The ML-estimated lattice parameter a characteristic of cubic CuLu (Fm-3m) is 3.26 Å.